Properties predicted by machine learning (not simulated directly):

compound	symmetry	case	method	remark	result
Fm-3m AgBr(110) on P21/c SrBiO3(010)	-	-	ML-r2SCAN+rVV10 with HSE06 band edges	-	valence offset (film less substrate) -0.5 eV
interface of MgSe1−xTex (x = 0.375) with Hg0.1875Cd0.125Mg0.6875Se, (001) orientation, at the in-plane lattice constant of Zn0.125Cd0.875Se	-	-	ML-HSE06 + spin-orbit coupling	this method failed a lab check	hole barrier from the first layer into the second 0.3 eV
LaMnCuGe2	No. 119	-	ML-r2SCAN	-	shear modulus 56 GPa
(010) ZnHfN2 surface	No. 9	-	ML-r2SCAN+rVV10	-	ionization potential 4.3 eV
P6322 BaAl2O4(0001) on P3121 AlPO4(0001)	-	-	ML-r2SCAN+rVV10 with HSE06 band edges	-	valence offset (film less substrate) 0.9 eV
BL IrNiSe4	-	-	ML-r2SCAN+rVV10	this method failed a lab check	work of separation 0.62 J/m²
KTlH2S	No. 1	at 300 K	ML-r2SCAN+rVV10	-	isotopically pure lattice thermal conductivity 0.7 W/(m K)
Zn3AuCd	Cm	(111) surface	ML-r2SCAN	-	surface energy 0.7 J/m²
Sr9Mn2CoZr12O36	No. 1	-	ML-r2SCAN	-	shear modulus 80 GPa
Mg4Se3O	No. 31	-	ML-r2SCAN and r2SCAN+rVV10	-	electronic permittivity 4.1
GaAs/In0.0625Ga0.9375P0.6875Sb0.3125 on GaAs(001)	-	-	ML-HSE06 + spin-orbit coupling	this method failed a lab check	electron barrier from the first layer into the second 0.3 eV
Y2ZrO5	Pnma	at 300 K	ML-r2SCAN+rVV10	-	isotopically pure lattice thermal conductivity 7 W/(m K)